Estimated by a model fitted to DFT

Crystal  Space group  Case  Theory  Remark  Result
zinc-blende ZnS  -  Sr-on-Zn substitution adjacent to a Na interstitial  estimated hybrid DFT (HSE06)  -  binding energy of the complex (neutral pair from neutral constituents, positive means attraction) 0.16 eV
monoclinic hafnium oxide  P2_1/c, monoclinic  Ag-on-Hf substitution adjacent to a Mg-on-Hf substitution  ML-predicted hybrid DFT (HSE06)  shallow levels aren't counted  (4-/5-) charge transition level above the VBM 2.71 eV
hexagonal gallium nitride  -  Ta-on-Ga substitution adjacent to a Cu interstitial  ML-estimated hybrid DFT (HSE06)  shallow levels aren't counted  (3+/+) charge transition level above the VBM 1.92 eV
wurtzite zinc oxide  -  vacancy on the Zn sublattice adjacent to a F interstitial  estimated hybrid DFT (HSE06)  -  binding energy of the complex ((V(Zn)–F(i))^3- formed from V(Zn)^2- + F(i)^-, positive means attraction) -0.49 eV
IGZO  P2/m, monoclinic  Al-on-In substitution adjacent to a Sr-on-Zn substitution, chemically ordered alloy  ML-hybrid DFT (HSE06)  -  binding energy of the complex ((Al(In)–Sr(Zn))^+ formed from Al(In)^0 + Sr(Zn)^+, positive means attraction) 0.42 eV
4H-SiC  P63mc  Ga on Si's site next to Mg on C's site  ML-hybrid DFT (HSE06)  -  binding energy of the complex ((Ga(Si)–Mg(C))^3- formed from Ga(Si)^- + Mg(C)^2-, positive means attraction) -1.4 eV
boron nitride  F-43m, cubic  As-on-N substitution adjacent to a Cd-on-B substitution  surrogate hybrid DFT (HSE06)  -  binding energy of the complex ((As(N)–Cd(B))^2+ formed from As(N)^+ + Cd(B)^+, positive means attraction) 2.26 eV
silicon-I  -  Pd substitutional adjacent to a Te substitutional  ML-predicted hybrid DFT (HSE06)  -  binding energy of the complex ((Pd(Si)–Te(Si))^2+ formed from Pd(Si)^0 + Te(Si)^2+, positive means attraction) 0.85 eV
α-alumina  -  Cu interstitial adjacent to a K interstitial  estimated hybrid DFT (HSE06)  shallow levels aren't counted  (4+/3+) charge transition level above the VBM 0.49 eV
lanthanum aluminate  R-3c, rhombohedral  Si hopping between interstitial positions, rhombohedral, q=+4  ML-estimated DFT (r2SCAN)  -  migration barrier 2.14 eV
zirconia  P2_1/c, monoclinic  Sn hopping between interstitial positions, monoclinic, q=+2  ML-predicted DFT (r2SCAN)  -  migration barrier 2.41 eV
GeO2  P3121  C migration by the interstitial mechanism, α-quartz, charge -2  estimated hybrid DFT (HSE06)  -  migration barrier 1.81 eV
hafnium silicate  I4_1/amd, tetragonal  Nb-on-Si substitution adjacent to a Sc-on-Hf substitution  estimated hybrid DFT (HSE06)  shallow levels aren't counted  (+/0) charge transition level above the VBM 0.17 eV
diamond (carbon)  -  S substitutional adjacent to a Mn interstitial  ML-predicted hybrid DFT (HSE06)  -  binding energy of the complex (neutral pair from neutral constituents, positive means attraction) 3.07 eV
iridium  Fm-3m, cubic  V(Ir)-mediated Re(Ir) diffusion, fcc  ML-estimated DFT (r2SCAN)  -  migration barrier 2.6 eV
zinc telluride  F-43m, cubic  H hopping between interstitial positions, zinc-blende, q=-1  ML-predicted DFT (r2SCAN)  -  migration barrier 0.86 eV